Estimates from a network trained on simulations for known or invented materials (not simulated directly):

With ML-DFT-r2SCAN, we obtain for ZrB2 on diamond(111) an interface energy of 3.83 J/m².
Calculations on the cobalt(0001)/VSi-terminated A15-type trivanadium silicide (001) interface with ML-r2SCAN+rVV10 (remark: this method failed a lab check) yield a work of separation of 4.42 J/m².
With ML-DFT-HSE06, we obtain for Zn₃Ge₂Te₅ (R3m) an electronic permittivity of 12.8.
With ML-DFT-r2SCAN, we obtain for Y₆C₂NTe₃ (C2/m) a bulk modulus of 91 GPa.